Throughout this document, values are a machine-learned model's estimates of what the named functional would produce, not calculations or measurements. Some random noise has been added.

The interface segregation energy obtained with ML-predicted r2SCAN for Pd (fcc) on Si(111) with interstitial Ti at the interface (remark: an idealized interface) is -1.77 eV.
In this work, the segregation energy per dopant atom for Nb3Pt (relaxed from COD 1538015) on Si(110) with Ge on the Si sublattice at the interface (remark: an idealized interface) at the ML-predicted r2SCAN level is about -0.2 eV.
With exchange and correlation described by ML-predicted r2SCAN, the segregation energy per atom (most stable interface position minus a position inside the semiconductor) for the NbB (relaxed from COD 1511254)/Si(001) interface with a single Sc interstitial (remark: an idealized interface) is -3.7 eV.
Checked the ML-predicted r2SCAN interface segregation energy (lowest-energy interface site minus semiconductor bulk site) for an interstitial Au atom at the interface of Si(111) with an overlayer of CoSi (FeSi type) (remark: an idealized interface) and got -2.5 eV.
For a single Sc interstitial where FeGe (FeSi type) meets Ge(001) (remark: an idealized interface), we find the ML-predicted r2SCAN segregation energy (dopant energy at the best interface site minus that inside the semiconductor) to be -2.47 eV.
Based on ML-predicted r2SCAN, the minimum segregation energy (interface minus semiconductor interior, at the most favourable site) for C at an interstitial site at the buried interface of Au3Cu-covered Si(001) (remark: an idealized interface) is estimated at about -0.76 eV.
What does ML-predicted r2SCAN give for the interfacial segregation energy (energy at the preferred interface site, taking the semiconductor interior as zero) of the VRh/Si(001) heterointerface hosting the Cl_i defect (remark: an idealized interface)? -2.5 eV.
The ML-predicted r2SCAN functional places the bulk-to-interface transfer energy (dopant energy at the best interface site minus that in the semiconductor) for a single Mg atom replacing Si at the junction of amorphous Tm0.7Al0.3O0.91N0.39 and SiGe3(001) (remark: an idealized interface; a learned potential made the glass) at about -0.8 eV.
This section concerns an interface between PtGe2 and Si(001) containing the Be_Si substitutional defect (remark: an idealized interface), whose segregation energy (dopant energy at the best interface site minus that inside the semiconductor) in ML-predicted r2SCAN is -1.4 eV.
Using ML-predicted r2SCAN, we find that the interface segregation energy (referenced to the dopant inside the semiconductor, negative if the best interface site attracts it) for In occupying one Si site at the interface that Si(001) forms with amorphous Sc0.6La0.4O1.5 (remark: an idealized interface; a learned potential made the glass) is about -0.2 eV.
